Machine-learning estimates for possibly hypothetical materials (not simulated directly).

ML-r²SCAN+rVV10 predicts that the NiAl (110)–LaPO₄ (010) interface (remark: this method failed a lab check) has an equilibrium contact angle of 136 degrees. ML-r²SCAN with HSE06 band edges predicts that Ga₂AsP (001) covered by Sc₂Sb (remark: this method failed a lab check) has a hole Schottky barrier of 1.0 eV. ML-r²SCAN predicts that Cr2Ni21B6 (Fm-3m) has a lattice vibrational free energy at 100 K of 49 meV/atom. ML-r²SCAN gives a (001) slab of Se₃PtS₄ (P4₂/m, #84) an estimated electronic band gap of the surface of 0.9 eV. ML-r²SCAN predicts that AlGa₅S₈ (P4̄2m, #111) has a lattice vibrational free energy at 200 K of 25 meV/atom. ML-r²SCAN gives Sc₂Pd₄CuTe₃ (P4̄m2, #115) a mean imaginary part of the interband dielectric function from 800 to 2500 nm of 18. ML-r²SCAN gives RbCu₂TaS₄ (R3m, #160) a m_dh* of 2.8 m_0. ML-r²SCAN+U predicts that SrGaF₆ (R3̄, #148) has a specific isochoric heat capacity c_v at T = 298 K of 0.65 J g⁻¹ K⁻¹. ML-HSE gives Zn₄Sb₂Te₃ (P4̄m2, #115) an estimated energy gap including spin-orbit interaction of 1.0 eV. ML-r²SCAN predicts that Co₂NiS (Pmma, #51) has a DOS(E_F) (with SOC) of 0.59 per eV per atom. ML-r²SCAN gives Mn₁₆CoSi₅ (P4₁2₁2, #92) a second-order elastic constant C33 of 212 GPa. ML-r²SCAN gives TiZrTe₃ (R3̄, #148) (remark: probably metallic, and in good metals electrons carry most of the heat) a theoretical minimum κ_L of 0.53 W/m·K. ML-r²SCAN gives NaZnGa₃As₂Se₂ (P3m1, #156) a D_calc of 4.9 g/cm^3. ML-r²SCAN+U predicts that CuCoCrO₄ (P4₁22, #91) has an electron effective mass m_n* (density of states) of 4 m_0. ML-r²SCAN predicts that Ba2CdUO6 (P21/c) (at 300 K) has a lattice thermal diffusivity of 0.8 mm²/s. ML-r²SCAN+U gives LuV(P₂O₇)₂ (P1, #1) a bulk modulus B of 48 GPa. ML-r²SCAN predicts that Ir2S3 (Pbcn) has a lattice vibrational free energy at 100 K of 50 meV/atom. ML-HSE06 with spin–orbit coupling predicts that AlSb/Al0.75Ga0.25Sb on InP(001) has an estimated E_g(first layer) of 1.1 eV. ML-r²SCAN gives As₂Te₂O₉ (Pmm2, #25) an integrated IR intensity (strongest peak) of 1958 km/mol. ML-r²SCAN+rVV10 gives AgLiGe₂Se₄ (I4̄, #82) an in-plane (ab) hole effective mass of 0.8 m_0. ML-r²SCAN predicts that K2LiSbO4 (P-1) has a lattice vibrational free energy at 50 K of 58 meV/atom. ML-r²SCAN with spin–orbit coupling gives RbNaLu₂O₄ (Cmcm, #63) a conduction band spin-splitting energy of 0 meV. ML-r²SCAN+U+rVV10 gives LiV₅F₁₂ (C2/m, #12) a transport spin polarization of 100 %. ML-r²SCAN shifted to the HSE06 gap gives MgCdS₂ (Pmc2₁, #26) a refractive index along the c axis at 589 nm of 2.2.